Machine-learning estimates, not calculations

When P6<sub>3</sub>/mmc ScAl<sub>3</sub>C<sub>3</sub> (0001) covered by Pm-3m ZrIr<sub>3</sub> (111) is calculated with estimated r²SCAN+rVV10 (remark: this method failed a lab check: work of separation), the W<sub>sep</sub> is 2.11 J/m2.

When Fm-3m lead fluoride (110) covered by Ama2 Sr<sub>2</sub>GeSe<sub>4</sub> (100) is calculated with estimated r²SCAN+rVV10, the W<sub>sep</sub> is 0.65 J/m2.

We ran estimated r²SCAN+rVV10 on P6<sub>3</sub>/mmc Ta<sub>3</sub>AlC<sub>2</sub> (0001) covered by P-6m2 molybdenum monocarbide (10-11) and found that its W<sub>sep</sub> is 5.19 J/m2.

We ran estimated r²SCAN+rVV10 on a potassium (110) coating on Al-terminated Nb<sub>2</sub>AlC (0001) (remark: this method has passed no lab check, and failed one on pairs that react) and found that its W<sub>sep</sub> is 0.93 J/m2.

We ran estimated r²SCAN+rVV10 on R-3m HgIn (10-14) covered by Fd-3m ScNi<sub>2</sub> (111) and found that its W<sub>sep</sub> is 2.46 J/m2.

We ran estimated r²SCAN+rVV10 on I4<sub>1</sub>/amd tin (100) covered by P6<sub>3</sub>/mmc strontium (10-10) and found that its W<sub>sep</sub> is 1.59 J/m2.

We ran estimated r²SCAN+rVV10 on Fm-3m lithium chloride (100) covered by P2<sub>1</sub>/c lanthanum oxyorthosilicate (100) and found that its W<sub>sep</sub> is 0.78 J/m2.

We ran estimated r²SCAN+rVV10 on P6<sub>3</sub>/mmc molybdenum diselenide (0001) covered by C2/c tin niobate (100) and found that its W<sub>sep</sub> is 0.24 J/m2.

We ran estimated r²SCAN+rVV10 on Cmcm TaB(111) on Cmcm ScGe(111) and found that its W<sub>sep</sub> is 3.26 J/m2.

When Cmcm ScGe(010) on P213 ZrOS(110) is calculated with estimated r²SCAN+rVV10 (remark: this method failed a lab check: work of separation), the W<sub>sep</sub> is 1.48 J/m2.

When C2/m magnesium metavanadate (001) covered by Fm-3m nickel disilicide (111) is calculated with estimated r²SCAN+rVV10 (remark: this method failed a lab check: work of separation), the W<sub>sep</sub> is 0.95 J/m2.

We ran estimated r²SCAN+rVV10 on Fm-3m barium sulfide (100) covered by P3<sub>1</sub>21 IrGe<sub>4</sub> (10-11) (remark: this method failed a lab check: work of separation) and found that its W<sub>sep</sub> is 0.72 J/m2.

When P6/mmm YSi2(10-10) on P-4m2 InGaSb2(001) [zincblende (100)] is calculated with estimated r²SCAN+rVV10 (remark: this method failed a lab check: work of separation), the W<sub>sep</sub> is 0.84 J/m2.

When a silver (001) coating on magnesium titanate (0001) is calculated with estimated r²SCAN+rVV10 (remark: this method failed a lab check: a work of adhesion's change between two substrates), the W<sub>sep</sub> is 0.73 J/m2.

We ran estimated r²SCAN+rVV10 on R3m molybdenum disulfide (0001) covered by P6<sub>3</sub>/mmc lithium peroxide (0001) and found that its W<sub>sep</sub> is 0.45 J/m2.

When Pm-3m Na<sub>3</sub>OCl (100) covered by Fm-3m cobalt disilicide (111) is calculated with estimated r²SCAN+rVV10 (remark: this method failed a lab check: work of separation), the W<sub>sep</sub> is 1.62 J/m2.